## YMg3FeNi2Pd6 (111) surface in No. 147
ML-r²SCAN results
vacuum work function: 3.94 eV